Estimates, from a fitted model

For each compound: ML-estimated highest optical mode frequency [cm-1]; ML-estimated melting point T_m [K]
RbI$_{0.85}$Cl$_{0.15}$ 100 904
RbNaNdPO5 (space group P4/nmm) 1053 1513
Rb$_3$ZnO$_2$ 460 865
Sc$_2$Ag$_2$I$_2$O$_5$ 652 1305
Bi2NCl3 (space group Ibam) 558 680
Rb$_3$Gd$_3$Fe$_2$Se$_8$ 233 1421
BaCu$_2$P$_2$O$_8$ 1168 1412
Al$_2$Ga$_5$PbSN$_7$ 809 1727
Cs$_2$LiYF$_6$ (space group Fm$\bar{3}$m) 465 1065
AsAuS$_2$ 384 707
CsZn3 187 658
Cr$_3$Ga$_4$P$_6$H$_{12}$O$_{30}$ 2707 1063
Rb$_3$MnCl$_5$ 234 819
ZnH$_4$Co$_2$(ClO$_2$)$_2$ 2497 865
RbReCl8 425 473
HHg$_2$V$_3$S$_{10}$ 988 861
Al$_2$FeCl$_8$ 492 540
CaIr0.56Pt0.44O3 679 1723
Yb$_4$Cd$_6$Cu$_7$O$_{19}$ 621 1543
Mg$_2$CaWO$_6$ 830 2138
NbAgP$_2$Se$_6$ 495 976
LiYS$_2$ 326 1798
Sr$_2$Fe$_{12}$Hg$_2$Te$_{22}$ 241 1120
CuHfF$_6$ 700 1082